Machine-learning estimates, not calculations

Hf0.5Zr0.5O2 in hafnia's polar orthorhombic form, with Hf and Zr in alternate (001) planes, nearest-neighbor pair of substitutional copper on the zirconium sublattice and boron replacing a zirconium atom / ML-estimated HSE06 (remark: shallow levels aren't counted) / thermodynamic 0/-1 level above the valence band 1.1 eV
θ-Al2O3, W substituting for Al beside W on the Al site / ML-estimated HSE06 (remark: shallow levels aren't counted) / (+4/+3) level measured from the valence band maximum 2.04 eV
4H-SiC, nearest-neighbor pair of a N atom at an interstitial site and B substituting for C / estimated HSE06 (remark: shallow levels aren't counted) / ε(-1/-2) − E_V 2.86 eV
zircon-type HfSiO4, Al occupying one Si site next to one Ge atom in place of a host Si atom / ML-HSE06 (remark: shallow levels aren't counted) / thermodynamic charge transition level (0/-1) from the valence band 0.72 eV
germanium, F on Ge's site next to interstitial Cr / surrogate HSE06 (remark: shallow levels aren't counted) / transition level above valence band (+1/0) 0.45 eV
monoclinic HfO2, single Y atom replacing Hf immediately neighbouring the Li_i defect / ML-predicted HSE06 (remark: shallow levels aren't counted) / +1/0 charge-state transition energy above the VBM 0.28 eV
silicon, manganese interstitial defect neighboring a vanadium interstitial defect / ML-estimated HSE (remark: shallow levels aren't counted) / trap level E_t − E_v (+/0) 0.79 eV
crystalline InGaZnO4, with Ga and Zn ordered in rows, Hf on In's site next to Sr on Ga's site / ML-estimated HSE06 (remark: shallow levels aren't counted) / position of the +2/+1 level above the VBM 0.2 eV
MgO in Fm-3m, Se on O's site next to Y on Mg's site / surrogate HSE06 (remark: shallow levels aren't counted) / +2/+1 level, VBM-referenced 0.66 eV
α-quartz SiO2, interstitial Na next to interstitial Na / ML-predicted HSE06 (remark: shallow levels aren't counted) / thermodynamic +2/0 level above the valence band 5.13 eV
wurtzite GaN in P63mc, one Ga atom in an interstitial position adjacent to the V_N defect / surrogate HSE06 (remark: shallow levels aren't counted) / 0/-1 level relative to the VBM 3.17 eV